Approximate values: calculated results with some random noise added.

At the approximate r²SCAN level, the segregation energy (from the interior of In0.5Al0.5As) for In0.5Al0.5As on In0.5Ga0.5As(001) with F incorporated interstitially at the interface (0.72×10¹⁴ atoms/cm²) is about 0.0 eV.
For the segregation energy (from the interior of In0.5Ga0.5As) for Sc substituting for Al, Ga or In at the In0.5Al0.5As/In0.5Ga0.5As(001) interface (0.72×10¹⁴ atoms/cm²), the approximate r²SCAN value is about -0.03 eV.
Within the approximate r²SCAN approximation, the segregation energy (from the interior of Ge) for substitutional Si on the Ge site at the GaAs/Ge(001) interface (0.78×10¹⁴ atoms/cm²) takes the value about -0.04 eV.
Turning to O replacing N at the interface between AlN and the GaN(0001) substrate (0.71×10¹⁴ atoms/cm²), the approximate r²SCAN segregation energy (from the interior of AlN) amounts to 0.0 eV.
